ML estimates for real and hypothetical materials

[ML-r2SCAN meta-GGA] NiCu5In2 in P4/mmm: plasmonic quality factor −ε_1/ε_2 at 633 nm = 0.91
[ML-r2SCAN meta-GGA] Ba10SrMg3Cu10 in P-3m1: plasmonic quality factor −ε_1/ε_2 at 633 nm = 0.65
[ML-r2SCAN meta-GGA] Ta3Ti3Au5 in Cc: plasmonic quality factor −ε_1/ε_2 at 633 nm = 0.10
[ML-r2SCAN meta-GGA] LiThAu in P4/nmm: plasmonic quality factor −ε_1/ε_2 at 633 nm = 0.51
[ML-r2SCAN meta-GGA] Cu2Mg3Se8 in C2/m: plasmonic quality factor −ε_1/ε_2 at 633 nm = 0.08
[ML-r2SCAN meta-GGA] Sr4GeSi3 in Pmm2: plasmonic quality factor −ε_1/ε_2 at 633 nm = 0.02
[ML-r2SCAN meta-GGA] Ca9Ga4Ag2Pd7 in C2/m: plasmonic quality factor −ε_1/ε_2 at 633 nm = 0.80
[ML-r2SCAN meta-GGA] Ni5CuAl4 in P4/mmm: plasmonic quality factor −ε_1/ε_2 at 633 nm = 0.45